Estimates for ideal, clean interfaces

Q: What does estimated r2SCAN+rVV10 give for MnPS3(001)/V2O5(001)?
A: The work of separation (WoS) is 0.22 J/m².

Q: What does estimated r2SCAN+rVV10 give for NaErS2(10-14)/SrBi2Ta2O9(100)?
A: The work of separation (WoS) is 1.1 J/m².

Task: estimate the estimated r2SCAN+rVV10 result for P6/mmm NdGa2(0001) on Pmmn TaNi3(001).
Answer: work of separation (WoS) 3.43 J/m²

Task: estimate the estimated r2SCAN+rVV10 result for HfIr3(100)/YOF(0001) (remark: this method failed a lab check: work of separation).
Answer: work of separation (WoS) 0.81 J/m²